According to ML-r2SCAN+rVV10, CdSi2Te5C2S3 (Pmma) has an estimated least direct gap of 0.91 eV.